Estimates for ideal, clean interfaces

{"formula": "TaSi2(0001) (P6_422) on top of KErTe2(10-11) (R-3m)", "xc": "ML-predicted r2SCAN+rVV10", "remark": "this method failed a lab check: work of separation", "work of separation [J/m²]": 0.85}
{"formula": "P63/mmc WB2(10-12) on Cmcm VB(010)", "xc": "ML-predicted r2SCAN+rVV10", "work of separation [J/m²]": 5.33}
{"formula": "I4/mcm BaTe2(101) on Pnma MoO3(100)", "xc": "ML-predicted r2SCAN+rVV10", "work of separation [J/m²]": 0.62}
{"formula": "TiSi2(001) (Fddd) on top of Nb2O5(100) (C2/c)", "xc": "ML-predicted r2SCAN+rVV10", "remark": "this method failed a lab check: work of separation", "work of separation [J/m²]": 1.64}
{"formula": "interface between W(110) and rock salt-type VC(001)", "xc": "ML-predicted r2SCAN+rVV10", "remark": "this method has passed no lab check, and failed one on pairs that react", "work of separation [J/m²]": 4.26}
{"formula": "Er(10-10) (P6_3/mmc) on top of RbF(100) (Fm-3m)", "xc": "ML-predicted r2SCAN+rVV10", "remark": "this method failed a lab check: work of separation", "work of separation [J/m²]": 0.51}
{"formula": "MoN(10-10) (P6_3mc) on top of NaBr(100) (Fm-3m)", "xc": "ML-predicted r2SCAN+rVV10", "remark": "this method failed a lab check: work of separation", "work of separation [J/m²]": 0.69}
{"formula": "AlTaO4(010) (Pbcn) on top of CsCuO(110) (Cmcm)", "xc": "ML-predicted r2SCAN+rVV10", "work of separation [J/m²]": 0.48}
{"formula": "CuAlS2(101) (I-42d) on top of Pb2ZrTiO6(100) (I4mm) [perovskite (110)]", "xc": "ML-predicted r2SCAN+rVV10", "work of separation [J/m²]": 1.12}
{"formula": "Pnma ZrPtGe(001) on P63/mmc Pm(0001)", "xc": "ML-predicted r2SCAN+rVV10", "work of separation [J/m²]": 3.25}
{"formula": "HfRu(100) (Pm-3m) on top of ZrSe2(0001) (P-3m1)", "xc": "ML-predicted r2SCAN+rVV10", "remark": "this method failed a lab check: work of separation", "work of separation [J/m²]": 2.26}
{"formula": "TaSi2(10-10) (P6_422) on top of Pd3Sn(100) (Pm-3m)", "xc": "ML-predicted r2SCAN+rVV10", "work of separation [J/m²]": 4}
{"formula": "RbDyS2(10-14) (R-3m) on top of AgAlTe2(110) (I-42d)", "xc": "ML-predicted r2SCAN+rVV10", "work of separation [J/m²]": 0.57}
{"formula": "BiVO4(010) (C2/c) on top of Ba2HfS4(001) (I4/mmm)", "xc": "ML-predicted r2SCAN+rVV10", "work of separation [J/m²]": 0.92}
{"formula": "Fm-3m Li2Te(110) on R-3 CaPtF6(01-12)", "xc": "ML-predicted r2SCAN+rVV10", "work of separation [J/m²]": 0.74}
{"formula": "NaScO2(10-14) (R-3m) on top of BaGeF6(10-10) (R-3m)", "xc": "ML-predicted r2SCAN+rVV10", "work of separation [J/m²]": 0.38}